# Approximate values from a learned model for materials that may not exist

| Formula | Space group | Theory | Shear elastic modulus [GPa] |
|---|---|---|---|
| Ba₂InIr | Cm, no. 8 | ML-r²SCAN+rVV10 | 6.6 |